Estimates, from a fitted model

# ML-estimated Debye temperature [K]; ML-estimated energy of formation [eV atom⁻¹]; ML-estimated volume per atom V₀ [Å³]
ScGeTe3 | 188 -0.75 30
ZrAl<sub>2</sub>Sn | 405 -0.50 19.0
EuCdAs | 215 -0.9 26
Sm<sub>2</sub>Cr<sub>2</sub>AgBi<sub>3</sub>S<sub>11</sub> | 245 -1.0 22
BaIr<sub>3</sub>Ga<sub>7</sub> | 257 -0.52 18.1
CaSnZn<sub>3</sub>As<sub>4</sub> | 272 -0.45 22
BaPdIn | 175 -0.68 27
BaNi2 | 177 -0.06 20
TiNb2Ir | 357 -0.52 16.3
TiB<sub>2</sub>Te<sub>3</sub> | 262 -0.47 20
DyLiCu<sub>4</sub> | 266 -0.19 15.1
Ir6W6C | 354 -0.23 14.1
Mn<sub>0.084</sub>GaFe<sub>2.716</sub> | 370 -0.12 12.5
K<sub>0.95</sub>Fe<sub>0.1116</sub>Ni<sub>1.7484</sub>Se<sub>2</sub> | 194 -0.63 21
BeAu0.3Ag0.7 | 323 -0.06 12.4
EuSiSn | 239 -0.59 25
Li<sub>10</sub>In<sub>3</sub> | 260 -0.24 18.6
Nb<sub>5</sub>Te<sub>2</sub>Os | 291 -0.33 18.5
Er0.2Ho0.8Ir2Fe | 244 -0.57 16.5
SrPbO<sub>2.88</sub>Sb<sub>0.12</sub> | 322 -2.0 15.2
tetragonal ScZn<sub>4</sub> (space group I4/m, tetragonal) | 364 -0.34 16.2
NaFeV4NO14 | 388 -2.0 13.9
Ca<sub>2</sub>Cl<sub>0.99</sub>N<sub>0.01</sub>O<sub>9</sub>Sc<sub>5</sub> | 594 -3.7 12.6
Nb<sub>3</sub>Au<sub>0.43</sub>Pt<sub>0.57</sub> | 298 -0.28 17.4